Machine-learning estimates, not calculations

When an orthorhombic CaAg(001)/orthorhombic antimony trisulfide (100) junction is calculated with surrogate r2SCAN+rVV10 (remark: this method failed a lab check: work of separation), the work of separation is 1.33 J/m².
We ran surrogate r2SCAN+rVV10 on a face-centered cubic rhodium(100)/hexagonal zinc oxide (10-10) junction (remark: this method failed a lab check: work of separation) and found that its work of separation is 2.24 J/m².
We ran surrogate r2SCAN+rVV10 on an orthorhombic silicon diselenide (010)/trigonal Hf2N2S(0001) junction and found that its work of separation is 0.25 J/m².
We ran surrogate r2SCAN+rVV10 on a full-Heusler Co2MnGe(100)/tetragonal molybdenum disilicide (001) junction and found that its work of separation is 4.5 J/m².
We ran surrogate r2SCAN+rVV10 on Cmcm TiSi2(001) on Cmc21 Ag2GeS3(110) (remark: this method failed a lab check: work of separation) and found that its work of separation is 1.5 J/m².
When a FeSi-type PdGa(111)/fcc copper(111) junction is calculated with surrogate r2SCAN+rVV10, the work of separation is 2.83 J/m².
We ran surrogate r2SCAN+rVV10 on a tetragonal Hf3Te2(001)/cubic zirconium carbide (100) junction and found that its work of separation is 0.52 J/m².
When Pnma BaH2(100) on F-43m InAs(111)A is calculated with surrogate r2SCAN+rVV10, the work of separation is 1.05 J/m².
We ran surrogate r2SCAN+rVV10 on a trigonal SrZn2As2(0001)/hexagonal BaAgSb(0001) junction and found that its work of separation is 0.56 J/m².
When a tetragonal Nb3Si2(100)/hexagonal close-packed osmium(0001) junction is calculated with surrogate r2SCAN+rVV10, the work of separation is 4.55 J/m².
When a hexagonal rhenium(0001)/B2 PrHg(111) junction is calculated with surrogate r2SCAN+rVV10, the work of separation is 2.86 J/m².
When Ir(111) on N-ended Ta2N(0001) (ε-Fe2N structure) is calculated with surrogate r2SCAN+rVV10 (remark: this method has passed no lab check, and failed one on pairs that react), the work of separation is 2.86 J/m².
When a rhombohedral bismuth(01-15)/hexagonal CaIn2P2(10-10) junction is calculated with surrogate r2SCAN+rVV10 (remark: this method failed a lab check: work of separation), the work of separation is 0.49 J/m².
We ran surrogate r2SCAN+rVV10 on a trigonal zirconium ditelluride (0001)/orthorhombic strontium stannate (010) junction (remark: this method failed a lab check: work of separation) and found that its work of separation is 0.41 J/m².
We ran surrogate r2SCAN+rVV10 on a face-centered cubic palladium(111)/rhombohedral RbHoS2(0001) junction (remark: this method failed a lab check: work of separation) and found that its work of separation is 0.46 J/m².
When Pa-3 RuSe2(100) on Pnma YCuS2(100) is calculated with surrogate r2SCAN+rVV10, the work of separation is 0.92 J/m².
When Pm-3m Fe4N(100) on F-43m GaN(110) is calculated with surrogate r2SCAN+rVV10 (remark: this method failed a lab check: work of separation), the work of separation is 3.14 J/m².
When a cubic SnF3(111)/silicon carbide (111)A (F-43m) junction is calculated with surrogate r2SCAN+rVV10, the work of separation is 3.29 J/m².
When a hexagonal molybdenum monocarbide (10-10)/tetragonal Hf5Te4(100) junction is calculated with surrogate r2SCAN+rVV10, the work of separation is 1.57 J/m².
When Fm-3m Pt(100) on Pbca ZnSb(100) is calculated with surrogate r2SCAN+rVV10 (remark: this method failed a lab check: work of separation), the work of separation is 3.28 J/m².
We ran surrogate r2SCAN+rVV10 on Fm-3m BaTe(100) on P21 HfZrO4(001) [ferroelectric hafnia (100)] and found that its work of separation is 0.89 J/m².
When Al3Sc(111) on Pd-ended PdCoO2(0001) (delafossite structure) is calculated with surrogate r2SCAN+rVV10 (remark: this method has passed no lab check, and failed one on pairs that react), the work of separation is 5.17 J/m².
We ran surrogate r2SCAN+rVV10 on the tungsten(110)/tungsten carbide-type molybdenum monocarbide (10−10) interface (remark: this method has passed no lab check, and failed one on pairs that react) and found that its work of separation is 6.11 J/m².
We ran surrogate r2SCAN+rVV10 on a cubic ZrRu(111)/cubic VFeSb(110) junction (remark: this method failed a lab check: work of separation) and found that its work of separation is 3.67 J/m².